formula & theory & remark & result \\
\hline
W(110)/monolayer MoSe2 junction & ML-r2SCAN+rVV10 & - & unrelaxed W_sep 1.52 J/m^2 \\
AlSb(001) contacted by ScCu & ML-r2SCAN with HSE06 band edges & this method failed a lab check & n-type Schottky barrier height 0.67 eV \\
amorphous Ge10Sb4Te86 & ML-r2SCAN+rVV10 & a learned potential made the glass & formation energy E_f 0.10 eV atom⁻¹ \\
amorphous Ge23Sb11Te22Se44 & ML-DFT-r2SCAN & a learned potential made the glass & static relative permittivity 16.4 \\